Estimates for ideal, clean interfaces

Pm-3m K3AuO(110) on Pnnm In4Te3(010) by ML-predicted r²SCAN+rVV10 => work of separation per unit area 0.67 J m⁻²
P6₃/mmc Hf(101̄0)/Fd3̄m LiGa(100) by ML-predicted r²SCAN+rVV10 => work of separation per unit area 2.47 J m⁻²
Pm3̄m ThRh₃(111)/P6₃/mmc Nb₂GaC(0001) by ML-predicted r²SCAN+rVV10 => work of separation per unit area 4.61 J m⁻²
Pnma IrGe(001)/P6/mmm AlB₂(0001) by ML-predicted r²SCAN+rVV10 => work of separation per unit area 3.27 J m⁻²
I4/mcm Zr₂Ni(211)/Pm3̄n V₃Sb(110) by ML-predicted r²SCAN+rVV10 => work of separation per unit area 4.63 J m⁻²
Pnnm CrB₄(100)/I4/mmm WSi₂(101) by ML-predicted r²SCAN+rVV10 => work of separation per unit area 4.05 J m⁻²
Fm-3m NaF(100) on P42/mnm ZnSb2O6(100) by ML-predicted r²SCAN+rVV10 => work of separation per unit area 0.35 J m⁻²
P4/mmm CoPt(001)/Cmcm NiB(111) by ML-predicted r²SCAN+rVV10 => work of separation per unit area 4.54 J m⁻²
Zr(0001)/Zr-terminated 211 MAX-structured Zr₂SnC(0001) interface by ML-predicted r²SCAN+rVV10 (remark: this method has passed no lab check, and failed one on pairs that react) => interface separation energy 3.48 J m⁻²
I-42d AgAlSe2(101) on Pbcm CaNb2O4(100) by ML-predicted r²SCAN+rVV10 => work of separation per unit area 1.1 J m⁻²
P-3m1 ZrS2(0001) on P63/mmc Na3As(0001) by ML-predicted r²SCAN+rVV10 => work of separation per unit area 0.56 J m⁻²
P6₃/mmc Ti(0001)/R3̄m Sb(0001) by ML-predicted r²SCAN+rVV10 => work of separation per unit area 1.87 J m⁻²
P6₃/mmc Lu(0001)/I4/mmm Ba₄As₂O(101) by ML-predicted r²SCAN+rVV10 (remark: this method failed a lab check: work of separation) => work of separation per unit area 1.2 J m⁻²
Pmmn TaNi₃(010)/I4/mmm NbPd₃(112) by ML-predicted r²SCAN+rVV10 => work of separation per unit area 4.2 J m⁻²
Pm-3m FeNi3(111) on P63/mmc AgCoO2(0001) by ML-predicted r²SCAN+rVV10 (remark: this method failed a lab check: work of separation) => work of separation per unit area 2.45 J m⁻²
Fd3̄m ScNi₂(111)/P6̄m2 MoP(0001) by ML-predicted r²SCAN+rVV10 => work of separation per unit area 4.59 J m⁻²
C2221 BaNb2O6(001) on Fm-3m LaN(100) by ML-predicted r²SCAN+rVV10 => work of separation per unit area 1.84 J m⁻²
Imma Ca₃GeO(011)/P3̄m1 MgCl₂(0001) by ML-predicted r²SCAN+rVV10 => work of separation per unit area 0.27 J m⁻²
Pm3̄m YbIn(110)/P6/mmm SrPd₅(101̄0) by ML-predicted r²SCAN+rVV10 => work of separation per unit area 3.69 J m⁻²
Pm3̄m TiTc(110)/Fm3̄m Ir(100) by ML-predicted r²SCAN+rVV10 => work of separation per unit area 6.21 J m⁻²
K(110)/B-type pentoxide-structured Nb₂O₅(100) interface by ML-predicted r²SCAN+rVV10 (remark: this method failed a lab check: a work of adhesion's change between two substrates) => interface separation energy 1.15 J m⁻²
Pnma NiGe(001) on Fm-3m Cu(110) by ML-predicted r²SCAN+rVV10 => work of separation per unit area 3.04 J m⁻²
P-3m1 Co2AlSi2(0001) on F-43m BAs(111)B by ML-predicted r²SCAN+rVV10 (remark: this method failed a lab check: work of separation) => work of separation per unit area 2.16 J m⁻²
Fm3̄m Ba₂MgWO₆(100)/F4̄3m SiGe(110) by ML-predicted r²SCAN+rVV10 => work of separation per unit area 1.14 J m⁻²
C2/m Ni₃Sn₄(001)/P4̄m2 AlInP₂(001) [zincblende (100)] by ML-predicted r²SCAN+rVV10 (remark: this method failed a lab check: work of separation) => work of separation per unit area 1.2 J m⁻²
Pnma NiSi(001) on Pm-3m TmAu(111) by ML-predicted r²SCAN+rVV10 => work of separation per unit area 3.04 J m⁻²
P42/mnm MnO2(100) on F-43m BN(110) by ML-predicted r²SCAN+rVV10 => work of separation per unit area 0.94 J m⁻²
Fm3̄m CoSi₂(111)/P2₁/c LaVO₄(001) by ML-predicted r²SCAN+rVV10 (remark: this method failed a lab check: work of separation) => work of separation per unit area 1.01 J m⁻²
Rh(111)/SiO₂(110) (rutile type) interface by ML-predicted r²SCAN+rVV10 (remark: this method failed a lab check: a work of adhesion's change between two substrates) => interface separation energy 0.95 J m⁻²
Sb(0001)/rhombohedral perovskite-structured LaAlO₃(101̄0) interface by ML-predicted r²SCAN+rVV10 (remark: this method failed a lab check: a work of adhesion's change between two substrates) => interface separation energy 0.36 J m⁻²
P6322 Ni3N(0001) on R-3m Ba2NF(0001) by ML-predicted r²SCAN+rVV10 (remark: this method failed a lab check: work of separation) => work of separation per unit area 1.09 J m⁻²
Fd3̄m Lu₂Sn₂O₇(110)/I4̄2m Cu₂ZnGeS₄(110) by ML-predicted r²SCAN+rVV10 => work of separation per unit area 0.69 J m⁻²